Approximate values from a learned model for known or invented materials.

Crystal & Space group & Method & θD [K] \\
\hline
Ag₂MnGeSe₄ & P2₁ & ML-DFT (r2SCAN) & 173 \\
InHfSe & P4/nmm & ML-DFT (r2SCAN) & 258 \\
AlCrTe₄ & P2/m & ML-r2SCAN+rVV10 & 162 \\
Cs₂CrP₂S₆ & P2₁/c & ML-r2SCAN+rVV10 & 188 \\
IrRhSi & F-43m & ML-DFT (r2SCAN) & 312 \\
Al₃Cu₂Sn & R3m & ML-DFT (r2SCAN) & 365 \\
Y₄PtTe₃ & Cmmm & ML-r2SCAN+rVV10 & 240 \\
CaMgAlSi2 & I-4m2 & ML-DFT (r2SCAN) & 443 \\